Values estimated by a neural network for possibly hypothetical materials.

We ran ML-r2SCAN+U on a neutral O vacancy in CoCaMg4Cr4Si5O20(AsO4) [I-4c2] (O-rich) and found that its E_f is 3.29 eV.

We ran ML-r2SCAN+U on the point defect v_V⁰ in Li₇La₅V₆O₂₄ [P-1, No. 2] (V-rich) and found that its E_f is 4.45 eV.

When the point defect V_Rh⁰ in NiRhTaTe₂ [Pnma, No. 62] (Rh-rich) is calculated with ML-r2SCAN meta-GGA, the E_f is 1.97 eV.

When the point defect V_O⁰ in PbTi₂O₂ [I4/mmm, No. 139] (O-rich) is calculated with ML-r2SCAN meta-GGA, the E_f is 5.47 eV.

When the point defect V_O⁰ in MgAl₂Zn₃O₇ [P-1, No. 2] (O-rich) is calculated with ML-r2SCAN meta-GGA, the E_f is 5.07 eV.

We ran ML-r2SCAN+rVV10 on the point defect V_Cu⁰ in copper tantalum sulfide (Cu₃TaS₄) [P-43m, No. 215] (Cu-rich) and found that its E_f is 1.11 eV.

We ran ML-r2SCAN meta-GGA on a neutral N vacancy in Sr2ZnN2 [I4/mmm] (N-rich) and found that its E_f is 1.80 eV.

We ran ML-r2SCAN meta-GGA on the point defect V_Y⁰ in YCuSn [P6₃/mmc, No. 194] (Y-rich) and found that its E_f is 3.22 eV.